Surrogate-model predictions

Pd₂B (010)/K₂PdCl₄ (001) junction | surrogate r²SCAN+rVV10 (remark: this method failed a lab check: work of separation) | work of separation: 0.66 J/m²
NbC (100)/TaNi₂ (001) junction | surrogate r²SCAN+rVV10 | work of separation: 4.25 J/m²
CdF₂ (111)/OsAl₂ (001) junction | surrogate r²SCAN+rVV10 | work of separation: 1.94 J/m²
LuRh₂ (100)/TiCoSb (100) junction | surrogate r²SCAN+rVV10 (remark: this method failed a lab check: work of separation) | work of separation: 3.15 J/m²
PtS (101)/Sr₃GeO (100) junction | surrogate r²SCAN+rVV10 | work of separation: 1.76 J/m²
Sr(111) on Mo-ended Mo3Si(110) (A15 structure) | surrogate r²SCAN+rVV10 (remark: this method has passed no lab check, and failed one on pairs that react) | work of separation: 2.26 J/m²
SnSe (010) [Cmcm]/Cu₂ZnGeSe₄ (001) junction | surrogate r²SCAN+rVV10 | work of separation: 0.49 J/m²
ZrRu (100)/CoPt (101) junction | surrogate r²SCAN+rVV10 | work of separation: 4.83 J/m²
P6/mmm YCo5(0001) on P63/mmc WS2(0001) | surrogate r²SCAN+rVV10 (remark: this method failed a lab check: work of separation) | work of separation: 1.51 J/m²
Sn(100) on Li2SiO3(100) (lithium metasilicate structure) | surrogate r²SCAN+rVV10 (remark: this method failed a lab check: a work of adhesion's change between two substrates) | work of separation: 0.3 J/m²
Nb₃Pt (110)/SrBi₂O₄ (100) junction | surrogate r²SCAN+rVV10 (remark: this method failed a lab check: work of separation) | work of separation: 1.64 J/m²
Pt₂B (101̄0)/RuAl₂ (001) junction | surrogate r²SCAN+rVV10 (remark: this method failed a lab check: work of separation) | work of separation: 3.79 J/m²
P4/mmm MnGa(001) on Pnma LaInO3(100) | surrogate r²SCAN+rVV10 (remark: this method failed a lab check: work of separation) | work of separation: 2.25 J/m²
NiSi (111)/HoTe (100) junction | surrogate r²SCAN+rVV10 | work of separation: 2.01 J/m²
I4/mcm CuAl2(101) on P63/mmc PtSn(10-10) | surrogate r²SCAN+rVV10 | work of separation: 1.99 J/m²
Ni₃B (001)/Cu₂CdGeS₄ (010) junction | surrogate r²SCAN+rVV10 (remark: this method failed a lab check: work of separation) | work of separation: 1.73 J/m²
Zr(0001) on Al-ended V2AlC(0001) (211 MAX structure) | surrogate r²SCAN+rVV10 (remark: this method has passed no lab check, and failed one on pairs that react) | work of separation: 3.47 J/m²
Tc (101̄1)/ScAl₃N₄ (010) [wurtzite (11-20)] junction | surrogate r²SCAN+rVV10 (remark: this method failed a lab check: work of separation) | work of separation: 2.73 J/m²
BaO (100)/CaTiO₃ (100) junction | surrogate r²SCAN+rVV10 | work of separation: 0.67 J/m²
Nb₃B₂ (111)/YSi (111) junction | surrogate r²SCAN+rVV10 | work of separation: 3.02 J/m²
Pd₂Ge (101̄0)/CuCl (110) junction | surrogate r²SCAN+rVV10 (remark: this method failed a lab check: work of separation) | work of separation: 1.01 J/m²
Pnma CsPbBr3(010) on P-4m2 AlInP2(112) [zincblende (110)] | surrogate r²SCAN+rVV10 | work of separation: 0.62 J/m²
Sb₂S₃ (100)/Na₂O (110) junction | surrogate r²SCAN+rVV10 | work of separation: 0.62 J/m²
Nd₂O₂Se (011̄1)/BaMg₂Bi₂ (101̄1) junction | surrogate r²SCAN+rVV10 | work of separation: 0.64 J/m²
V₃B₄ (001)/Ba₂ZrO₄ (001) junction | surrogate r²SCAN+rVV10 (remark: this method failed a lab check: work of separation) | work of separation: 1.61 J/m²
Au(001) on Mo2B(101) (CuAl2 structure) | surrogate r²SCAN+rVV10 (remark: this method has passed no lab check, and failed one on pairs that react) | work of separation: 3.44 J/m²
HfS₂ (0001)/ThO₂ (111) junction | surrogate r²SCAN+rVV10 | work of separation: 0.44 J/m²
TiAl₃ (101)/SrPd₅ (0001) junction | surrogate r²SCAN+rVV10 | work of separation: 4.68 J/m²
Hf₃AlN (001)/Pd (100) junction | surrogate r²SCAN+rVV10 | work of separation: 5.16 J/m²
BaZrO₃ (100)/NaRhO₂ (101̄4) junction | surrogate r²SCAN+rVV10 | work of separation: 2.34 J/m²
Pd (111) deposited on MgB₂ (101̄1) | surrogate r²SCAN+rVV10 (remark: this method has passed no lab check, and failed one on pairs that react) | work of separation: 3.84 J/m²
TiAl (110)/SnO (001) junction | surrogate r²SCAN+rVV10 (remark: this method failed a lab check: work of separation) | work of separation: 0.97 J/m²